Estimated by a model fitted to DFT

According to ML-HSE06, Cu replacing Hf next to interstitial Cu in polar orthorhombic hafnium oxide (Pca2$_{1}$) (remark: shallow levels aren't counted) has a (-1/-2) level relative to the valence band maximum of 3.15 eV. At the ML-estimated HSE06 level, P on Si's site next to interstitial Cr in 4H-SiC (P63mc) (remark: shallow levels aren't counted) shows a (+1/0) level relative to the valence band maximum of 2.48 eV. According to ML-predicted HSE06, Ag on Si's site next to interstitial N in diamond cubic Si (Fd-3m) (remark: shallow levels aren't counted) has a (0/-1) level relative to the valence band maximum of 0.78 eV. According to estimated HSE06, Nb replacing Al next to interstitial Fe in AlN (aluminum nitride) (remark: shallow levels aren't counted) has a (+2/+1) level relative to the valence band maximum of 2.82 eV. According to surrogate HSE06, As on Al's site next to a vacancy of Al in α-Al2O3 (R-3c) (remark: shallow levels aren't counted) has a (0/-1) level relative to the valence band maximum of 1.27 eV. According to estimated HSE06, interstitial N next to interstitial O in α-quartz silica (P3$_{2}$21) (remark: shallow levels aren't counted) has a (0/-1) level relative to the valence band maximum of 4.05 eV. According to ML-estimated HSE06, C on O's site next to Li on Hf's site in HfZrO4 (Pc) (an ordered alloy) (remark: shallow levels aren't counted) has a (+3/+1) level relative to the valence band maximum of 2.81 eV. According to surrogate HSE06, Ga on O's site next to Ti on Ga's site in beta-Ga2O3 (C2/m) (remark: shallow levels aren't counted) has a (+6/+4) level relative to the valence band maximum of 1.33 eV.